Estimated by a model fitted to DFT

When P63/mmc PdTe(10-10) on R-3c Al2O3(0001) is calculated with ML-r2SCAN+rVV10 (remark: this method failed a lab check: work of separation), the interface separation energy is 0.5 J/m^2.
We ran ML-r2SCAN+rVV10 on an IrSi(011)/Ni2Si(100) junction and found that its interface separation energy is 3.4 J/m^2.
We ran ML-r2SCAN+rVV10 on P63mc GaN(10-10) on P-1 CaGe2O5(010) and found that its interface separation energy is 1.1 J/m^2.
We ran ML-r2SCAN+rVV10 on a Mn5Ge3(10-10)/YAg(100) junction and found that its interface separation energy is 2.8 J/m^2.
We ran ML-r2SCAN+rVV10 on the interface between CuAu(101) and RuO2(110) (remark: this method has passed no lab check, and failed one on pairs that react) and found that its work of interfacial separation per unit area is 1.5 J/m^2.
When the interface between Ga(010) and V-terminated V3Si(111) is calculated with ML-r2SCAN+rVV10 (remark: this method has passed no lab check, and failed one on pairs that react), the work of interfacial separation per unit area is 3.7 J/m^2.
We ran ML-r2SCAN+rVV10 on a BaMoO3(111)/KAgO(101) junction (remark: this method failed a lab check: work of separation) and found that its interface separation energy is 1.5 J/m^2.
When a Zr3AlN(010)/Sn(101) junction is calculated with ML-r2SCAN+rVV10, the interface separation energy is 3.2 J/m^2.
We ran ML-r2SCAN+rVV10 on a Ba4Sb2O(001)/LaBO3(101) junction and found that its interface separation energy is 1.2 J/m^2.
We ran ML-r2SCAN+rVV10 on a RbSmO2(10-14)/CaCN2(01-12) junction and found that its interface separation energy is 0.8 J/m^2.
When a Ta(110)/Ni3Si(100) junction is calculated with ML-r2SCAN+rVV10, the interface separation energy is 5.7 J/m^2.
When Cmcm YGe3(010) on Pm-3m KMgF3(100) is calculated with ML-r2SCAN+rVV10 (remark: this method failed a lab check: work of separation), the interface separation energy is 1.1 J/m^2.
When Fd-3m Ge(110) on R-3m NaN3(11-20) is calculated with ML-r2SCAN+rVV10, the interface separation energy is 0.5 J/m^2.
When a HfN(100)/Y4C5(010) junction is calculated with ML-r2SCAN+rVV10, the interface separation energy is 2.5 J/m^2.
When a WP2(010)/IrF3(01-12) junction is calculated with ML-r2SCAN+rVV10 (remark: this method failed a lab check: work of separation), the interface separation energy is 1.8 J/m^2.
When a CuS2(110)/Sn(100) junction is calculated with ML-r2SCAN+rVV10, the interface separation energy is 0.9 J/m^2.